ML estimates for materials that may not exist (not calculations)

ML-DFT (r2SCAN) run on AlCu2As3S8 in Fd-3m finished: degree of spin polarization of the current = 3 %
ML-DFT (r2SCAN) run on Hf4Co2RhGa in R-3m finished: volume-normalized absorption cross section of a small nanosphere in water (400–700 nm) = 12 μm²/μm³
ML-r2SCAN+rVV10 run on orthorhombic magnesium silicon nitride (010)/cubic cadmium sulfide (110) interface finished: dipole-induced potential shift at the interface = -0.6 eV
ML-DFT (r2SCAN) run on ScIr4Zn8 in I4/mmm finished: reflectance at 633 nm = 52 %